# Predictions of a model fitted to DFT for possibly hypothetical materials (not simulated directly)

| formula | symmetry | functional | resistivity times mean free path along best axis [×10⁻¹⁶ Ω m²] |
|---|---|---|---|
| Cu3 Ge1 Pd4 | No. 139 | ML-DFT-r2SCAN | 10.6 |
| Fe1 Ru3 V4 | No. 47 | ML-DFT-r2SCAN | 7.3 |